Surrogate-model predictions

formula & functional & remark & work of separation per unit area [J/m²] \\
\hline
Fm-3m HfN(100) on Pa-3 RuTe2(100) & ML-r²SCAN+rVV10 & this method failed a lab check: work of separation & 1.89 \\
SnO$_2$(100) on MgWO$_4$(010) & ML-r²SCAN+rVV10 & - & 0.66 \\
TiAl$_3$(112) on NdPt$_2$(110) & ML-r²SCAN+rVV10 & - & 3.41 \\
Nb$_2$C(100) on Rh(100) & ML-r²SCAN+rVV10 & - & 4.47 \\
TiSe$_2$(0001) on Bi$_2$Ir$_2$O$_7$(100) & ML-r²SCAN+rVV10 & - & 0.55 \\
Be(0001) on YB$_2$(11$\bar{2}$0) & ML-r²SCAN+rVV10 & - & 2.25 \\
TaSb$_2$(10$\bar{1}$) on tetragonal MoO$_2$(100) & ML-r²SCAN+rVV10 & - & 0.47 \\
I4/mcm Cr5B3(112) on R-3m LaCuO2(01-12) & ML-r²SCAN+rVV10 & this method failed a lab check: work of separation & 2.56 \\
P63/mmc Er(0001) on Fm-3m Na2S(111) & ML-r²SCAN+rVV10 & this method failed a lab check: work of separation & 0.62 \\
RuO$_2$(100) on YbIn(100) & ML-r²SCAN+rVV10 & - & 3.34 \\
La$_2$SiO$_5$(100) on SrIn$_2$O$_4$(001) & ML-r²SCAN+rVV10 & - & 1.18 \\
Ti$_6$O(0001) on AuZn(110) & ML-r²SCAN+rVV10 & - & 3.78 \\
Na$_3$AgO$_2$(110) on LaOF(001) & ML-r²SCAN+rVV10 & - & 1.17 \\
Au(110) on tetragonal GeO$_2$(110) & ML-r²SCAN+rVV10 & this method failed a lab check: work of separation & 0.94 \\
TlF$_3$(010) on MgF$_2$(110) & ML-r²SCAN+rVV10 & - & 0.68 \\
ZnSe(110) on NaF(100) & ML-r²SCAN+rVV10 & - & 0.2 \\
YNi$_2$(110) on Sr$_2$Nb$_5$O$_9$(001) & ML-r²SCAN+rVV10 & - & 2.57 \\
Hf$_5$Te$_4$(110) on BaAg$_2$(011) & ML-r²SCAN+rVV10 & - & 0.88 \\
Pt$_3$Ge(101) on PrMg(100) & ML-r²SCAN+rVV10 & - & 3.74 \\
PdHg(110) on KLuS$_2$(10$\bar{1}$1) & ML-r²SCAN+rVV10 & this method failed a lab check: work of separation & 0.48 \\
NbPd$_3$(101) on FeBO$_3$(10$\bar{1}$1) & ML-r²SCAN+rVV10 & this method failed a lab check: work of separation & 2.49 \\
P63/mmc V2GaC(10-10) on Fm-3m LaSe(100) & ML-r²SCAN+rVV10 & - & 1.31 \\
W$_2$B(211) on KH(100) & ML-r²SCAN+rVV10 & this method failed a lab check: work of separation & 1.23 \\
TiAl$_3$(001) on Cu$_3$NbS$_4$(100) & ML-r²SCAN+rVV10 & this method failed a lab check: work of separation & 1.82 \\
LuRh$_2$(100) on ZnGa$_2$S$_4$(100) & ML-r²SCAN+rVV10 & this method failed a lab check: work of separation & 2.14 \\
Pt(100) on PbBrF(001) & ML-r²SCAN+rVV10 & this method failed a lab check: work of separation & 0.81 \\
TaAs(001) on V$_3$Sb(111) & ML-r²SCAN+rVV10 & - & 3.76 \\
ZrSi(001) on NaErS$_2$(0001) & ML-r²SCAN+rVV10 & this method failed a lab check: work of separation & 0.71 \\
PtAl(100) on Au(100) & ML-r²SCAN+rVV10 & - & 2.47 \\
Co$_2$MnSi(110) on Sn(110) & ML-r²SCAN+rVV10 & - & 2.36 \\
In(101) on TiSi(110) & ML-r²SCAN+rVV10 & - & 1.61 \\
Pnma TiB(001) on I4/mcm Ba3TiS5(001) & ML-r²SCAN+rVV10 & this method failed a lab check: work of separation & 1.67 \\